Estimated by a model fitted to DFT

Pn-3m Ag2O(100) on Fm-3m HgF2(111) was studied in surrogate r²SCAN+rVV10, where its separation work equals 1.1 J/m2. Within surrogate r²SCAN+rVV10, Fm-3m PrH2(111) on P312 SrGeTeO6(11-20) (remark: this method failed a lab check: work of separation) is found to have a separation work of 2.3 J/m2. AlB2-type ThNi2 (10-10) with a bcc W (110) overlayer was studied in surrogate r²SCAN+rVV10, where its separation work equals 4.6 J/m2. Within surrogate r²SCAN+rVV10, hexagonal Ti (10-10) with an AlB2-type YSi2 (10-10) overlayer is found to have a separation work of 3.5 J/m2.